Estimates for ideal, clean interfaces

According to estimated r2SCAN+rVV10, Fm-3m Pd(111) on P63/mmc La(0001) has a work per unit area to separate the interface into two free surfaces of 4.27 J/m2.

At the estimated r2SCAN+rVV10 level, Fm-3m TiN(100) on P63/mmc Nb2AlC(0001) shows a work per unit area to separate the interface into two free surfaces of 3 J/m2.